Predictions of a model fitted to DFT for possibly hypothetical materials.

We ran ML-r²SCAN on Mg2Ag3Cr2 (space group C2/m) and found that its imaginary part of the interband dielectric function at 3 eV is 10.5.

When Na6CaI8 (space group P321) is calculated with ML-r2SCAN shifted to the HSE06 gap, the predicted excess of the optical onset over the energy gap is 0.022 eV.